# Output of a DFT surrogate for real and hypothetical materials

Calculations on K2LiI4 (P21/m) with ML-r2SCAN+rVV10 yield a plasma frequency of 2.4 eV.

With ML-r2SCAN, we obtain for Co2Ni2AgPd5Pt2 (P4/mmm) a plasma energy in r2SCAN of 5.8 eV.

Calculations on Ti4CrCo10Ge5 (R-3m) with ML-r2SCAN yield a plasma frequency of 2.1 eV.

Calculations on YNi4Si2 (P42/mnm) with ML-r2SCAN yield a plasma frequency of 3.3 eV.